Machine-learning estimates, not calculations

[ML-estimated r2SCAN+rVV10] P4/mmm FePt(101) on P63/mmc Ti(10-10): W_sep = 4.93 J/m²
[ML-estimated r2SCAN+rVV10] HfTe5 (021) (Cmcm)/Ta3N5 (001) (Cmcm) interface (remark: this method failed a lab check: work of separation): W_sep = 0.56 J/m²
[ML-estimated r2SCAN+rVV10] BiI3 (01-12) (R-3)/PbF2 (111) (Fm-3m) interface: W_sep = 0.43 J/m²
[ML-estimated r2SCAN+rVV10] Cu3Ge (001) (Pmmn)/ZnO (0001)B (P6_3mc) interface (remark: this method failed a lab check: work of separation): W_sep = 1.48 J/m²
[ML-estimated r2SCAN+rVV10] Pd3Sn (100) (Pm-3m)/ZrRh3 (111) (Pm-3m) interface: W_sep = 3.84 J/m²
[ML-estimated r2SCAN+rVV10] AuZn (100) (Pm-3m)/TaIr3 (100) (Pm-3m) interface: W_sep = 4.39 J/m²
[ML-estimated r2SCAN+rVV10] YCuS2 (100) (Pnma)/PbTiO3 (100) (P4mm) interface: W_sep = 1.18 J/m²
[ML-estimated r2SCAN+rVV10] Fm-3m Pd(100) on Fd-3m LaMg2(100): W_sep = 3.9 J/m²
[ML-estimated r2SCAN+rVV10] SrPd2 (100) (Fd-3m)/Ba2ZrS4 (001) (I4/mmm) interface (remark: this method failed a lab check: work of separation): W_sep = 1.16 J/m²
[ML-estimated r2SCAN+rVV10] HfIr3 (100) (Pm-3m)/RuB2 (110) (Pmmn) interface: W_sep = 5.07 J/m²
[ML-estimated r2SCAN+rVV10] MoS2 (0001) (R3m)/La2Si2O7 (011) (P2_1/c) interface: W_sep = 0.32 J/m²
[ML-estimated r2SCAN+rVV10] DyCl3 (010) (Cmcm)/SrCuAs (10-12) (P6_3/mmc) interface: W_sep = 0.65 J/m²
[ML-estimated r2SCAN+rVV10] Fm-3m PaN(100) on P4/nmm SnO(001) (remark: this method failed a lab check: work of separation): W_sep = 1.02 J/m²
[ML-estimated r2SCAN+rVV10] BaAg5 (0001) (P6/mmm)/AgGaS2 (103) (I-42d) interface (remark: this method failed a lab check: work of separation): W_sep = 1.51 J/m²
[ML-estimated r2SCAN+rVV10] SrMg2N2 (0001) (P-3m1)/KO (111) (Cmce) interface: W_sep = 0.29 J/m²
[ML-estimated r2SCAN+rVV10] ZrSi2 (021) (Cmcm)/NdGa2 (0001) (P6/mmm) interface: W_sep = 2.57 J/m²
[ML-estimated r2SCAN+rVV10] MoB (001) (I4_1/amd)/CoGe (110) (C2/m) interface: W_sep = 4.01 J/m²
[ML-estimated r2SCAN+rVV10] HfIr3 (100) (Pm-3m)/HfW2 (111) (Fd-3m) interface: W_sep = 6.8 J/m²
[ML-estimated r2SCAN+rVV10] Pbcn V2C(111) on Cmce P(010) (remark: this method failed a lab check: work of separation): W_sep = 3.06 J/m²
[ML-estimated r2SCAN+rVV10] Ta2Se (001) (P4/nmm)/W5Si3 (100) (I4/mcm) interface: W_sep = 1.23 J/m²
[ML-estimated r2SCAN+rVV10] R-3 Y6WO12(11-20) on R-3 ScCl3(0001): W_sep = 0.33 J/m²
[ML-estimated r2SCAN+rVV10] CoGa (110) (Pm-3m)/NbIr (110) (P4/mmm) interface: W_sep = 4.5 J/m²
[ML-estimated r2SCAN+rVV10] NbTe2 (20-1) (C2/m)/Ta5Si3 (110) (I4/mcm) interface: W_sep = 1.92 J/m²
[ML-estimated r2SCAN+rVV10] Ba2Nb5O9 (001) (P4/mmm)/KNdS2 (0001) (R-3m) interface (remark: this method failed a lab check: work of separation): W_sep = 0.58 J/m²
[ML-estimated r2SCAN+rVV10] Ni (111) (Fm-3m)/Gd2BiO2 (103) (I4/mmm) interface: W_sep = 2.07 J/m²
[ML-estimated r2SCAN+rVV10] Ag (111) (Fm-3m)/Hf3Te2 (001) (I4/mmm) interface: W_sep = 0.79 J/m²
[ML-estimated r2SCAN+rVV10] MoTe2 (001) (P2_1/m)/NaCl (110) (Fm-3m) interface (remark: this method failed a lab check: work of separation): W_sep = 0.22 J/m²
[ML-estimated r2SCAN+rVV10] Pnnm In4Te3(010) on Cmce P(010): W_sep = 0.21 J/m²
[ML-estimated r2SCAN+rVV10] Na2PtO2 (001) (Immm)/MoS2 (0001) (R3m) interface: W_sep = 0.5 J/m²
[ML-estimated r2SCAN+rVV10] RbPrSe2 (0001) (R-3m)/Ho2O2Se (0001) (P-3m1) interface: W_sep = 0.22 J/m²
[ML-estimated r2SCAN+rVV10] WB2 (0001) (P6_3/mmc)/CrO2 (101) (P4_2/mnm) interface: W_sep = 4.2 J/m²
[ML-estimated r2SCAN+rVV10] Cu (100) (Fm-3m)/Bi (0001) (R-3m) interface: W_sep = 1.21 J/m²